| formula | functional | remark | electron barrier from the first layer into the second [eV] |
|---|---|---|---|
| Ge0.28125Si0.71875/Ge0.84375Si0.15625 interface, strained to GaAs (001) | ML-HSE06+SOC | this method failed a lab check | 0.5 |